Estimates for ideal, clean interfaces

Q: What does ML-r²SCAN+rVV10 give for Gd₂BiO₂(001)/AuZn(100)?
A: The work of separation is 2.4 J/m².

Q: What does ML-r²SCAN+rVV10 give for Pm-3m SrTiO3(110) on C2/c GdNbO4(110)?
A: The work of separation is 1.17 J/m².

Q: What does ML-r²SCAN+rVV10 give for Fm-3m Co2FeGa(100) on Cmce Ga(111)?
A: The work of separation is 3.33 J/m².

Task: estimate the ML-r²SCAN+rVV10 result for Im-3m Nb(110) on Pm-3m KMgF3(110) (remark: this method failed a lab check: work of separation).
Answer: work of separation 0.73 J/m²

Task: estimate the ML-r²SCAN+rVV10 result for Rb₂Te(111)/Si(110).
Answer: work of separation 0.57 J/m²

Q: What does ML-r²SCAN+rVV10 give for Cmcm ZrSi(001) on Pmc21 AlGaN2(100) [wurtzite (11-20)] (remark: this method failed a lab check: work of separation)?
A: The work of separation is 2.11 J/m².

Q: What does ML-r²SCAN+rVV10 give for Y₂Ti₂O₇(100)/MgTe₂(100)?
A: The work of separation is 0.91 J/m².

Q: What does ML-r²SCAN+rVV10 give for Ni₅Ge₃(110)/CoPt(001)?
A: The work of separation is 3.8 J/m².